Estimates for ideal, clean interfaces

ML-r2SCAN+rVV10 predicts that an I4/mmm In(101)/R3̄m Ba₃V₂O₈(011̄5) stack (remark: this method failed a lab check: work of separation) has a work of interfacial separation of 0.6 J/m^2.

ML-r2SCAN+rVV10 gives a Fm3̄m HgPo(110)/I4̄ Ni₃P(110) stack a work of interfacial separation of 1.7 J/m^2.

ML-r2SCAN+rVV10 gives P63/mmc Ho(10-11) on R-3m RbLaS2(0001) (remark: this method failed a lab check: work of separation) a work of interfacial separation of 0.5 J/m^2.

ML-r2SCAN+rVV10 gives a Cmcm ZrSi(010)/P4/nmm Ba₂OTe(001) stack (remark: this method failed a lab check: work of separation) a work of interfacial separation of 0.5 J/m^2.

ML-r2SCAN+rVV10 gives the SrVO₃(110) (cubic perovskite structure)–Rh(111) interface (remark: this method has passed no lab check, and failed one on pairs that react) a work of separation (WoS) of 1.4 J/m^2.

ML-r2SCAN+rVV10 predicts that a P2₁/c BaO₂H₂(001)/R3̄ YI₃(0001) stack has a work of interfacial separation of 0.2 J/m^2.

ML-r2SCAN+rVV10 gives a R3̄c AlF₃(112̄0)/Pnna GeAsSe(001) stack a work of interfacial separation of 0.2 J/m^2.

ML-r2SCAN+rVV10 predicts that a Fdd2 Sr₃P₄(100)/I4/mmm Ba₂SnO₄(001) stack has a work of interfacial separation of 0.6 J/m^2.

ML-r2SCAN+rVV10 predicts that a Fd3̄m LiGa(110)/Fm3̄m SrTe(100) stack (remark: this method failed a lab check: work of separation) has a work of interfacial separation of 0.5 J/m^2.

ML-r2SCAN+rVV10 predicts that a Fm3̄m Ni(111)/Fm3̄m LaP(100) stack (remark: this method failed a lab check: work of separation) has a work of interfacial separation of 2.5 J/m^2.

ML-r2SCAN+rVV10 gives an Imma BaPbO₃(100)/P2₁3 FeSi(110) stack a work of interfacial separation of 3.3 J/m^2.

ML-r2SCAN+rVV10 predicts that the NbB(010) (CrB structure)–Cd(0001) interface (remark: this method has passed no lab check, and failed one on pairs that react) has a work of separation (WoS) of 2.6 J/m^2.

ML-r2SCAN+rVV10 predicts that R-3m PtTe(0001) on Fm-3m HgF2(111) (remark: this method failed a lab check: work of separation) has a work of interfacial separation of 0.8 J/m^2.

ML-r2SCAN+rVV10 gives a Pa3̄ PdSb₂(110)/Fd3̄m LuRh₂(110) stack a work of interfacial separation of 3.1 J/m^2.

ML-r2SCAN+rVV10 predicts that an Im3̄m V(110)/P6₃/mmc PdTe(101̄1) stack has a work of interfacial separation of 3.3 J/m^2.

ML-r2SCAN+rVV10 gives a Fd3̄m LaPt₂(111)/P6₃/m Ti₃Se₄(101̄0) stack a work of interfacial separation of 2.2 J/m^2.